Machine-learning estimates, not calculations

film of orthorhombic IrSi(101) on monoclinic B4C(010) by ML-r2SCAN+rVV10 (remark: this method failed a lab check: work of separation) → work of separation 3.1 J/m²
film of rhombohedral HgIn(01-12) on hexagonal MoSe2(0001) by ML-r2SCAN+rVV10 (remark: this method failed a lab check: work of separation) → work of separation 0.48 J/m²
film of rhombohedral KYS2(10-14) on orthorhombic SiSe2(010) by ML-r2SCAN+rVV10 → work of separation 0.31 J/m²
film of orthorhombic MoO3(100) on orthorhombic BaB2Se6(001) by ML-r2SCAN+rVV10 → work of separation 0.31 J/m²
Pnma Pt3Ge2(001) on Pna21 ZnCl2(100) by ML-r2SCAN+rVV10 (remark: this method failed a lab check: work of separation) → work of separation 0.61 J/m²
Fm-3m Co(110) on Pnma Ni2Si(100) by ML-r2SCAN+rVV10 → work of separation 4.52 J/m²
film of cubic CoGa(110) on tetragonal CuInSe2(110) by ML-r2SCAN+rVV10 (remark: this method failed a lab check: work of separation) → work of separation 1.28 J/m²
film of hexagonal LiPd(0001) on hexagonal WN(10-10) by ML-r2SCAN+rVV10 → work of separation 2.71 J/m²
film of tetragonal Ti3Ge(101) on tetragonal Pd4S(100) by ML-r2SCAN+rVV10 → work of separation 4.54 J/m²
film of tetragonal Ti4O5(101) on pyrite-type PtAs2(110) by ML-r2SCAN+rVV10 (remark: this method failed a lab check: work of separation) → work of separation 3.21 J/m²
Pm-3m TbZn(111) on Fm-3m HfC(100) by ML-r2SCAN+rVV10 → work of separation 2.19 J/m²
film of fcc Cu(110) on high-temperature BaGeO3(001) by ML-r2SCAN+rVV10 (remark: this method failed a lab check: work of separation) → work of separation 0.85 J/m²
Ce(001) in contact with GaPO4(01−12) (berlinite type) by ML-r2SCAN+rVV10 (remark: this method failed a lab check: a work of adhesion's change between two substrates) → work of separation 2.29 J/m²
Fm-3m PrH2(111) on R-3m RbLuO2(0001) by ML-r2SCAN+rVV10 (remark: this method failed a lab check: work of separation) → work of separation 0.18 J/m²
film of hexagonal Cd(10-10) on hexagonal NiAs(10-11) by ML-r2SCAN+rVV10 → work of separation 1.66 J/m²
film of monoclinic Pd7Se2(10-1) on chalcopyrite CaGeN2(001) by ML-r2SCAN+rVV10 (remark: this method failed a lab check: work of separation) → work of separation 2.2 J/m²
Pnma IrSi(101) on R-3m RbDyO2(10-14) by ML-r2SCAN+rVV10 (remark: this method failed a lab check: work of separation) → work of separation 1.09 J/m²
film of hexagonal Ru(10-10) on rhombohedral PdCoO2(01-12) by ML-r2SCAN+rVV10 → work of separation 3.15 J/m²
film of MgCu2-type HfMo2(111) on α-Ti3AlC2(0001) by ML-r2SCAN+rVV10 → work of separation 5.34 J/m²
film of orthorhombic BaI2(001) on trigonal BaMg2P2(0001) by ML-r2SCAN+rVV10 → work of separation 0.39 J/m²
film of tetragonal CuBSe2(103) on rhombohedral Sr3P2O8(0001) by ML-r2SCAN+rVV10 → work of separation 0.56 J/m²
film of tetragonal MoSi2(110) on cubic NbC(100) by ML-r2SCAN+rVV10 → work of separation 2.34 J/m²
film of CuAu-I-type MnPt(110) on orthorhombic BiTi8O7(010) by ML-r2SCAN+rVV10 → work of separation 2.43 J/m²
CoAl(110) in contact with HfSiO4(101) (zircon type) by ML-r2SCAN+rVV10 (remark: this method failed a lab check: a work of adhesion's change between two substrates) → work of separation 1.28 J/m²
Pm-3m MgAg(100) on R-3m YOF(0001) by ML-r2SCAN+rVV10 (remark: this method failed a lab check: work of separation) → work of separation 0.77 J/m²
film of tetragonal ScVO4(110) on tetragonal TbPO4(110) by ML-r2SCAN+rVV10 → work of separation 1.54 J/m²
Re(0001) in contact with TaSi2(0001) (C40 type) by ML-r2SCAN+rVV10 (remark: this method has passed no lab check, and failed one on pairs that react) → work of separation 4.68 J/m²
film of orthorhombic V3B4(001) on cubic YZn(100) by ML-r2SCAN+rVV10 → work of separation 3.8 J/m²
film of orthorhombic perovskite NaMgF3(101) on orthorhombic ZnAs(100) by ML-r2SCAN+rVV10 → work of separation 0.41 J/m²
film of orthorhombic GeSe(100) on cubic MgSe(100) by ML-r2SCAN+rVV10 → work of separation 0.35 J/m²
film of 4H SiC(10-10) on triclinic Ca2V2O7(001) by ML-r2SCAN+rVV10 → work of separation 2.22 J/m²
film of monoclinic CoGe(100) on rhombohedral BaSnF6(01-12) by ML-r2SCAN+rVV10 (remark: this method failed a lab check: work of separation) → work of separation 0.48 J/m²